Machine-learning estimates, not calculations

When a single Sr atom replacing Hf and a single Be interstitial on neighbouring sites in polar orthorhombic HfO2 is calculated with surrogate HSE06 (remark: shallow levels aren't counted), the transition level above valence band (+2/0) is 0.83 eV.